# Estimates from a network trained on simulations for possibly hypothetical materials

Calculations on Ba2CaSe3 in No. 70 with ML-r²SCAN with spin–orbit coupling yield a conduction spin splitting of 0 meV.
With ML-r²SCAN+rVV10, we obtain for Si2GaSe5Te in No. 11 a volume of 28 Å³/atom.
With ML-r2SCAN, we obtain for Sm3GdGa8Co8 in No. 166 a reflectance (633 nm) of 53 %.
Calculations on Y2IrGaC in P4/mmm with ML-r2SCAN yield a wavelength (dip in reflectance) of 557 nm.
Calculations on Rb3GaO3 in No. 14 with ML-r²SCAN+rVV10 shifted to the HSE06 gap yield a refractive index at long wavelengths of 1.7.
With ML-r2SCAN, we obtain for Ta6RhPt in No. 200 a permittivity at 633 nm (ε1) of 0.
Calculations on Ca3Cd3TiO8 in No. 166 with ML-r2SCAN yield an electron density of states mass of 0.5 m_e.
With ML-r²SCAN+rVV10, we obtain for Cs4K8Ge6P3Pb3 in Cc a magnetic moment of 0.00 μB/atom.
Calculations on Ag4ZnP12 in No. 167 with ML-r2SCAN yield an electron polaron binding of 3 meV.
With ML-r²SCAN+rVV10 and r²SCAN, we obtain for AgInSiTe4 in No. 82 an electron polaron mass of 0.5 m_e.
Calculations on SrMg3Si2 in No. 12 with ML-r2SCAN yield a universal anisotropy index of 0.3.
Calculations on BaLu2Sc2S3O16 in No. 7 with ML-r2SCAN yield a distance to the next conduction band of 0.0 eV.